Machine-learning estimates, not calculations

Q: What does estimated r²SCAN+rVV10 give for P4/mmm MnPt(001) on Fm-3m PaAs(100)?
A: The work of separation is 3.64 J/m².

Q: What does estimated r²SCAN+rVV10 give for the GaSb (111)B/PbS (111) interface?
A: The work of separation is 0.87 J/m².

Task: estimate the estimated r²SCAN+rVV10 result for the Bi4Se3 (0001)/NiSi2 (110) interface.
Answer: work of separation 0.67 J/m²

Q: What does estimated r²SCAN+rVV10 give for the Bi2TeO5 (100)/AgCl (100) interface?
A: The work of separation is 0.54 J/m².